Task: estimate the ML-r²SCAN result for GaCrF6 (P-1).
Answer: elastic constant (C66) 51.4 GPa

Q: What does ML-r²SCAN+U give for Dy2Co(SO4)2(SeO3)2 (P-1)?
A: The elastic constant (C66) is 30.0 GPa.

Task: estimate the ML-r²SCAN result for Al4Pd2YBa (Amm2).
Answer: elastic constant (C66) 67.8 GPa

Task: estimate the ML-r²SCAN result for Pd2Cu2In (P4/mbm).
Answer: elastic constant (C66) 54.6 GPa

Q: What does ML-r²SCAN give for SnCu3OS3 (Cm)?
A: The elastic constant (C66) is 22.2 GPa.

Task: estimate the ML-r²SCAN result for KIF4 (I4/mcm).
Answer: elastic constant (C66) 12.2 GPa

Task: estimate the ML-r²SCAN result for V3Mn4Si4 (Immm).
Answer: elastic constant (C66) 118.6 GPa

Q: What does ML-r²SCAN give for RuTaZr (Fmmm)?
A: The elastic constant (C66) is 49.1 GPa.